{"compound": "Ir3Be/a-HfSiO4 stack, with 7 interfacial O atoms per nm²", "method": "ML-r2SCAN", "remark": "a learned potential made the glass", "unrelaxed work of separation [J m-2]": 1.76}
{"compound": "crystalline TcNi/a-HfSiO4 stack", "method": "ML-r2SCAN", "remark": "a learned potential made the glass", "unrelaxed work of separation [J m-2]": 1.27}
{"compound": "crystalline V3Ta/a-HfO2 stack, with 4.5 interfacial O atoms per nm²", "method": "ML-r2SCAN", "remark": "a learned potential made the glass", "unrelaxed work of separation [J m-2]": 3.40}
{"compound": "largely disordered Al3Mg/a-ZrO2 stack, with 2 interfacial O atoms per nm²", "method": "ML-r2SCAN", "remark": "a learned potential made the glass", "unrelaxed work of separation [J m-2]": 2.94}
{"compound": "Ir3W on amorphous Al2O3", "method": "ML-r2SCAN", "remark": "a learned potential made the glass", "unrelaxed work of separation [J m-2]": 1.75}
{"compound": "largely disordered NiZr/a-Al2O3 stack, with 4.5 interfacial O atoms per nm²", "method": "ML-r2SCAN", "remark": "a learned potential made the glass", "unrelaxed work of separation [J m-2]": 3.30}
{"compound": "NiTi/a-HfO2 stack, with 4.5 interfacial O atoms per nm²", "method": "ML-r2SCAN", "remark": "a learned potential made the glass", "unrelaxed work of separation [J m-2]": 3.81}
{"compound": "Au3Ru on amorphous Al2O3", "method": "ML-r2SCAN", "remark": "a learned potential made the glass", "unrelaxed work of separation [J m-2]": 0.58}
{"compound": "W3Cr/a-HfSiO4 stack", "method": "ML-r2SCAN", "remark": "a learned potential made the glass", "unrelaxed work of separation [J m-2]": 1.85}
{"compound": "PtY/a-Al2O3 stack", "method": "ML-r2SCAN", "remark": "a learned potential made the glass", "unrelaxed work of separation [J m-2]": 2.43}
{"compound": "largely disordered Zr3Pd/a-Al2O3 stack, with 4.5 interfacial O atoms per nm²", "method": "ML-r2SCAN", "remark": "a learned potential made the glass", "unrelaxed work of separation [J m-2]": 3.25}
{"compound": "InAu/a-HfO2 stack", "method": "ML-r2SCAN", "remark": "a learned potential made the glass", "unrelaxed work of separation [J m-2]": 0.64}
{"compound": "largely disordered CrMo/a-ZrO2 stack, with 4.5 interfacial O atoms per nm²", "method": "ML-r2SCAN", "remark": "a learned potential made the glass", "unrelaxed work of separation [J m-2]": 2.91}
{"compound": "CoNb/a-HfO2 stack, with 2 interfacial O atoms per nm²", "method": "ML-r2SCAN", "remark": "a learned potential made the glass", "unrelaxed work of separation [J m-2]": 3.26}
{"compound": "crystalline CuN/a-Al2O3 stack, with 2 interfacial O atoms per nm²", "method": "ML-r2SCAN", "remark": "a learned potential made the glass", "unrelaxed work of separation [J m-2]": 1.88}
{"compound": "Lu3Pt/a-HfO2 stack", "method": "ML-r2SCAN", "remark": "a learned potential made the glass", "unrelaxed work of separation [J m-2]": 3.78}
{"compound": "crystalline PtTa/a-HfO2 stack", "method": "ML-r2SCAN", "remark": "a learned potential made the glass", "unrelaxed work of separation [J m-2]": 3.58}
{"compound": "RhTi/a-HfSiO4 stack", "method": "ML-r2SCAN", "remark": "a learned potential made the glass", "unrelaxed work of separation [J m-2]": 2.07}
{"compound": "Pd3Ni/a-HfO2 stack", "method": "ML-r2SCAN", "remark": "a learned potential made the glass", "unrelaxed work of separation [J m-2]": 1.49}
{"compound": "largely disordered VY/a-Al2O3 stack", "method": "ML-r2SCAN", "remark": "a learned potential made the glass", "unrelaxed work of separation [J m-2]": 4.19}
{"compound": "MoSi/a-SiO2 stack", "method": "ML-r2SCAN", "remark": "a learned potential made the glass", "unrelaxed work of separation [J m-2]": 0.50}
{"compound": "crystalline Ta3HfN4/a-HfO2 stack", "method": "ML-r2SCAN", "remark": "a learned potential made the glass", "unrelaxed work of separation [J m-2]": 1.23}
{"compound": "MoRe/a-ZrO2 stack", "method": "ML-r2SCAN", "remark": "a learned potential made the glass", "unrelaxed work of separation [J m-2]": 3.01}
{"compound": "La3Au on amorphous HfSiO4", "method": "ML-r2SCAN", "remark": "a learned potential made the glass", "unrelaxed work of separation [J m-2]": 2.68}